Surrogate-model predictions

formula & symmetry & system & functional & remark & result \\
\hline
zinc-blende AsGa & - & Nb$_{i}$ migration, q=+3 & ML-estimated hybrid DFT (HSE06) & - & migration barrier 1.6 eV \\
monoclinic O$_2$Zr & - & complex of interstitial carbon and lutetium on the zirconium site (C$_{i}$–Lu$_{Zr}$) & surrogate hybrid DFT (HSE06) & - & binding energy (positive if they attract) (Lu_Zr(-1) + C_i(+4) → Lu_Zr–C_i(+3)) 1.15 eV \\
rock-salt MgO & - & Br$_{i}$ migration, q=+3 & ML-DFT (r2SCAN) & - & migration barrier 1.44 eV \\
diamond cubic Si & #227 & complex of interstitial copper and interstitial cobalt (Cu$_{i}$–Co$_{i}$) & ML-hybrid DFT (HSE06) & shallow levels aren't counted & transition level above valence band (+1/0) 0.74 eV \\
A-La$_2$O$_3$ & - & complex of phosphorus on the oxygen site and aluminum on the lanthanum site (P$_{O}$–Al$_{La}$) & surrogate hybrid DFT (HSE06) & - & binding energy (positive if they attract) (Al_La(0) + P_O(+5) → Al_La–P_O(+5)) 1.92 eV \\
2H-Se$_2$W & - & complex of interstitial nickel and rhenium on the tungsten site (Ni$_{i}$–Re$_{W}$) & ML-estimated hybrid DFT (HSE06) & - & binding energy (positive if they attract) (Fermi level at mid-gap) -0.11 eV \\
β-Ga$_2$O$_3$ & #12 & complex of interstitial beryllium and lithium on the gallium site (Be$_{i}$–Li$_{Ga}$) & ML-estimated hybrid DFT (HSE06) & shallow levels aren't counted & transition level above valence band (+1/0) 0.84 eV \\
zinc-blende AsB & - & Zr$_{i}$ migration, q=+1 & surrogate DFT (r2SCAN) & - & migration barrier 2.84 eV \\